Estimates, from a fitted model

Columns: ML-estimated static dielectric constant; ML-estimated Debye temperature [kelvins]; ML-estimated melting temperature [K]; ML-estimated highest phonon frequency [cm⁻¹]; ML-estimated volume per atom [Å³]
K2SrH2Se2O9 | 7.5, 297, 924, 1600, 14.5
BaSiSnO5 | 11.4, 417, 1901, 1000, 14.0
Mg2C | 15.3, 795, 1838, 410, 13.5
orthorhombic TiNdSbO6 (Pnma) | 22.2, 470, 1936, 790, 13.0
orthorhombic Zn2BaSe3 (Imm2) | 11.6, 230, 1457, 240, 26
Ta2Nb2Sr5S15 | 37.4, 269, 1478, 430, 23
Fe4SiO8 | 13.4, 559, 1645, 950, 11.1
Na1.8Ag0.2MoO4 | 7.3, 344, 986, 920, 14.4